compound & space group & system & functional & remark & result \\
\hline
indium arsenide/Ga$_{0.875}$In$_{0.125}$As heterostructure, coherently strained to (001)-oriented Zn$_{0.8125}$Mg$_{0.1875}$Te & - & - & ML-HSE06+SOC & this method failed a lab check & conduction band offset (second layer relative to the first layer) 0.15 eV \\
tetragonal In$_{3}$CuY$_{4}$ (110) surface & #123 & - & ML-r2SCAN & - & work function 3.59 eV \\
rhombohedral Y$_{3}$SbO$_{6}$ & #148 & - & ML-r2SCAN & - & optical dielectric constant 4.49 \\
monoclinic ZnBa$_{2}$O$_{3}$ & #15 & point defect Al$_{Zn}$ & ML-HSE06 & further charges may be stable & (−1/0) charge transition level above the VBM 4.20 eV \\